Estimates for ideal, clean interfaces

crystal	functional	remark	work of separation [J/m²]
orthorhombic Ni₂Ge(101) covered by tetragonal CuAl₂(101)	ML-r2SCAN+rVV10	-	3.1
tetragonal Hf₃Ge₂(110) covered by orthorhombic TiSi(210)	ML-r2SCAN+rVV10	-	3.2
β-Mo₂N(101) covered by hexagonal NbAu₂(101̄1)	ML-r2SCAN+rVV10	-	4.1
trigonal GaPO₄(0001) covered by fcc Cu(111)	ML-r2SCAN+rVV10	this method failed a lab check: work of separation	1.5
tetragonal HfH₂(112) covered by tetragonal TaO₂(100)	ML-r2SCAN+rVV10	-	1.9
Fm-3m Ag(100) on F-43m ZnTe(110)	ML-r2SCAN+rVV10	this method failed a lab check: work of separation	0.8
trigonal SiO₂(011̄1) covered by rock-salt GdSb(100)	ML-r2SCAN+rVV10	this method failed a lab check: work of separation	1.5
hexagonal NiSb(101̄0) covered by fcc Rh(111)	ML-r2SCAN+rVV10	-	2.6